Surrogate-model predictions for materials that may not exist (not calculations).

Compound; Method; Remark; Interfacial work of separation [J/m^2]
Mo(110) on TiSi2(010) (C49 structure); ML-r²SCAN+rVV10; this method failed a lab check; 4.3